Properties predicted by machine learning for possibly hypothetical materials:

When ScPO4 (100) (zircon structure) covered by Sn (100) is calculated with ML-r2SCAN+rVV10 with HSE06 band edges, the φBn is 2.01 eV.
When Sc3Mg2In [P-3m1, No. 164] is calculated with ML-DFT (r2SCAN), the plasma frequency is 2.91 eV.
We ran ML-DFT (r2SCAN) on a-Ta0.43Si0.32Al0.2Ti0.05O1.058N0.705 (remark: a learned potential made the glass) and found that its energy of formation is -2.14 eV/atom.
When the point defect As_Ge in Cu2ZnGeTe4 [I-4, No. 82] (in the growth that favours it most) is calculated with ML-r2SCAN+rVV10 with HSE06 band edges (remark: further charges may be stable), the defect formation energy with EF halfway between the VBM and CBM is 0.94 eV.
When the β-Al0.75In0.25GaO3/β-Al1.25In0.25Ga0.5O3 heterojunction grown on β-Al0.25In0.5Ga1.25O3(010) is calculated with an ML model of a dielectric-dependent hybrid + spin-orbit coupling (remark: this method failed a lab check), the conduction band offset (β-Al1.25In0.25Ga0.5O3 relative to β-Al0.75In0.25GaO3) is 0.21 eV.
We ran ML-r2SCAN with HSE06 band edges on the Ir2Si/InP (001) contact (remark: this method failed a lab check) and found that its φBn is 0.40 eV.
When Fe on Mg's site in Mg5ZnO6 [C2/m] is calculated with ML-r2SCAN with HSE06 band edges (remark: further charges may be stable), the ε(+/0) − Ev is 3.24 eV.
We ran ML-DFT (r2SCAN) on YScBi2S3O3 [C2/c, No. 15] and found that its hole mass is 0.61 m₀.
We ran ML-hybrid DFT (HSE06) on Cs2PuBr2Cl4 [I4/mmm, No. 139] and found that its predicted electronic band gap is 2.64 eV.
We ran ML-DFT (r2SCAN) on NdZn5Pd2PtRh2 [P21/m, No. 11] (remark: without LO-TO splitting) and found that its highest optical phonon frequency at Γ is 244 cm-1.
When Sc8Al20Zn3Cu13Pd6 [P21/m, No. 11] is calculated with ML-DFT (r2SCAN), the shear modulus μ is 62 GPa.
When the (100) surface of BiGaB2O6 [C2/c] (from the bulk band edges) is calculated with ML-hybrid DFT (HSE06), the ionization potential (IP) is 7.38 eV.